Rough figures, taken from calculations and perturbed at random

With approximate HSE06, we obtain for C at a site normally held by N paired with Mg on the B sublattice at nearest-neighbour distance in c-BN a E(-1/-2) − E_VBM of 4.5 eV.
With approximate r2SCAN, we obtain for diffusing He interstitials in hcp Ti a diffusion barrier (in all three dimensions) of 0.32 eV.
With approximate HSE06, we obtain for Ga on As's site next to O on As's site in zinc-blende GaAs [F-43m] a ε(0/-1) referenced to the valence band edge of 0.52 eV.
Calculations on a H_i interstitial beside an extra, interstitial F atom in bixbyite In2O3 [Ia-3] with approximate HSE06 (remark: F_i can rearrange into a lower defect) yield a pair binding energy at total charge 0 of 0.62 eV.
With approximate HSE06, we obtain for O at an interstitial site adjacent to P at a site normally held by Si in 4H-SiC (remark: at or just beyond a band edge in HSE06) an energy of the +2/+1 transition above the valence band top of 0.45 eV.
With approximate HSE06, we obtain for substitutional Hf on the Al site adjacent to O occupying one N site in 2H-AlN a binding energy (positive if they attract) (Hf_Al(-1) + O_N(-1) → Hf_Al–O_N(-2)) of 1.93 eV.
With approximate HSE06, we obtain for the C_O-Zn_Al complex in sapphire (Al2O3) a +2/+1 level relative to the VBM of 3.1 eV.
With approximate r2SCAN, we obtain for the +1 state of mobile interstitial Ti in CdTe (zinc-blende, unpaired electrons: 3) (remark: The search reached its limit of time before it had tried every likely hop, so a lower path is likelier than usual) an activation energy for migration (in all three dimensions) of 0.94 eV.
With approximate HSE06, we obtain for the N_i defect in the first coordination shell of an extra N atom between lattice sites in monoclinic HfO2 a ε(-1/-2) above the valence band maximum of 3.23 eV.
With approximate HSE06, we obtain for Ga on Si's site next to Mg on Si's site in α-quartz SiO2 [P3221] (remark: Ga_Si–Mg_Si(-3) may not be converged) a -2/-3 transition level relative to the CBM (downward) of 2.95 eV.
With approximate HSE06, we obtain for Bi in place of one Si atom paired with C replacing a Si atom in diamond cubic Si [Fd-3m] a binding energy (attraction positive) for Bi_Si(0) + C_Si(0) → Bi_Si–C_Si(0) of 0.23 eV.
With approximate HSE06, we obtain for a nearest-neighbor pair of a F_i interstitial and substitutional Al on the Ga sublattice in wurtzite GaN (remark: Al_Ga–F_i can rearrange into a lower defect; F_i can rearrange into a lower defect) a reaction energy gain for Al_Ga(0) + F_i(+1) → Al_Ga–F_i(+1) of 0.36 eV.
Calculations on interstitially diffusing Ag in charge state +1 in GeO2 (rutile) with approximate r2SCAN yield a migration barrier (along [0 0 1]) of 0.16 eV.
With approximate r2SCAN, we obtain for vacancy-assisted Ru on Pt sites (with V_Pt) in fcc Pt (remark: The final single points moved r2SCAN's barrier by -0.27 eV, so it depends on the k-points, or on which electronic state a run finds) a migration barrier (in all three dimensions) of 2.07 eV.
With approximate HSE06, we obtain for B on C's site next to Sn on C's site in diamond a binding energy (positive if they attract) (between neutral defects) of 0.73 eV.
With approximate HSE06, we obtain for F_O–V_O pair [+3] in ZrO2 [P42/nmc] (tetragonal) (remark: The guest and the vacancy have formal charges of one sign, so they may repel, and be kept together only by the definition) a migration barrier (within the (0 0 1) plane) of 0.61 eV.